Estimated by a model fitted to DFT

Al(111) on a Sn-terminated SrSnO₃(010) substrate / estimated r2SCAN+rVV10 (remark: this method failed a lab check: a work of adhesion's change between two substrates) / work of separation W_sep: 2.05 J/m2